Estimated by a model fitted to DFT

Compound; Method; Remark; Result
I-42d SiO2(001) with an Im-3m Mo(100) overlayer; ML-predicted r2SCAN+rVV10; this method failed a lab check: work of separation; work of separation per unit area 2.48 J m⁻²
Im-3m W(110) on I4/mcm Fe2B(001); ML-predicted r2SCAN+rVV10; -; work of separation per unit area 5.85 J m⁻²
R-3 MgTiO3(01-12) with a P42/mnm SnO2(110) overlayer; ML-predicted r2SCAN+rVV10; -; work of separation per unit area 1.14 J m⁻²
I41md NbAs(103) with a Cmcm ZrTe5(010) overlayer; ML-predicted r2SCAN+rVV10; -; work of separation per unit area 0.53 J m⁻²
P4/nmm SrHBr(001) with a P6/mmm VB2(10-12) overlayer; ML-predicted r2SCAN+rVV10; this method failed a lab check: work of separation; work of separation per unit area 0.57 J m⁻²
P-3c1 Mg4Nb2O9(0001) with a P63/mmc Ti2GaN(0001) overlayer; ML-predicted r2SCAN+rVV10; this method failed a lab check: work of separation; work of separation per unit area 3.04 J m⁻²
P4/mmm BaNb4O6(001) on Cmcm CrB(010); ML-predicted r2SCAN+rVV10; -; work of separation per unit area 4.14 J m⁻²
Pbcn CaNb2O6(100) with a Pm-3m NdCd(110) overlayer; ML-predicted r2SCAN+rVV10; this method failed a lab check: work of separation; work of separation per unit area 1.17 J m⁻²
V(110) bonded to BaO-terminated BaSnO3(001); ML-predicted r2SCAN+rVV10; this method failed a lab check: a work of adhesion's change between two substrates; interface separation energy 1.48 J m⁻²
Pm-3m NbRh3(100) on C2/m As2Te3(001); ML-predicted r2SCAN+rVV10; this method failed a lab check: work of separation; work of separation per unit area 3.24 J m⁻²
P-3m1 Ta2C(0001) with an I41md TaAs(103) overlayer; ML-predicted r2SCAN+rVV10; -; work of separation per unit area 3.83 J m⁻²
Pm-3m FeNi3(110) with a Pm-3m LaPb3(110) overlayer; ML-predicted r2SCAN+rVV10; -; work of separation per unit area 2.64 J m⁻²
P4/nmm ZrS(001) with a P63mc MoN(10-10) overlayer; ML-predicted r2SCAN+rVV10; -; work of separation per unit area 1.25 J m⁻²
Pmc21 ScAlN2(110) [wurtzite (10-10)] on R3m GeTe(11-20); ML-predicted r2SCAN+rVV10; -; work of separation per unit area 1.06 J m⁻²
Pm-3m TbMg(100) on P3121 BaZnO2(01-12); ML-predicted r2SCAN+rVV10; this method failed a lab check: work of separation; work of separation per unit area 2.24 J m⁻²
P63/mmc Ti(0001) on Fm-3m ScB12(111); ML-predicted r2SCAN+rVV10; -; work of separation per unit area 8.61 J m⁻²